# A fitted model's guesses

Formula  Symmetry  System  Theory  Result
Ru2Zn2P  P4/mbm  (100) surface  ML-RPBE  adsorption energy of H by RPBE -0.3 eV
ZnCuAgSiTe₄(110) surface  I4̄  -  ML-RPBE  adsorption energy of H by RPBE 0.4 eV
Pd3Pt4  Immm  (011) surface  ML-r²SCAN  adsorption energy of O by r2SCAN 1.2 eV
CuUS(001) surface  P1  -  an ML model of the study of adsorption in HSE06+D4 (starting from r²SCAN's structures)  adsorption energy of OH by HSE06+D4 -1.4 eV
Ga₂Zn₂Ta(202̄1) surface  P6̄2m  -  ML-RPBE  adsorption energy of OH by RPBE -0.9 eV
NiLaBN(001) surface  P4/nmm  -  an ML model of the study of adsorption in HSE06+D4 (starting from r²SCAN's structures)  adsorption energy of F by HSE06+D4 -2.4 eV
Cu2CdSiS4  Pc  (010) surface  ML-RPBE  adsorption energy of H by RPBE 1.3 eV
iron diantimonide(110) surface  I4/mcm  -  ML-RPBE  adsorption energy of CO by RPBE -0.9 eV
Sr₂CaO₃(101̄0) surface  P31m  -  ML-r²SCAN  adsorption energy of H by r2SCAN 0.0 eV
Y₂Cu₂GeBPt₂₀(213̄1) surface  P6̄m2  -  an ML model of the study of adsorption in HSE06 (starting from r²SCAN's structures)  adsorption energy of H2O by HSE06 -0.8 eV
Zr₄ScN(100) surface  C2/c  -  ML-RPBE  adsorption energy of CH3 by RPBE -0.2 eV
Al₃Ag₄Sr₂(111) surface  Fmmm  -  ML-r²SCAN  adsorption energy of H2O by r2SCAN -0.8 eV
PtCo₄(210) surface  I4/m  -  ML-RPBE  adsorption energy of OH by RPBE -0.1 eV
TaAl3  I4/mmm  (112) surface  ML-r²SCAN  adsorption energy of H by r2SCAN -0.7 eV
SnPd₆Ba(112) surface  P4/mmm  -  ML-RPBE  adsorption energy of CO by RPBE -1.8 eV
GaPd₂Gd₂(201) surface  P4/mbm  -  ML-r²SCAN  adsorption energy of O by r2SCAN -2.1 eV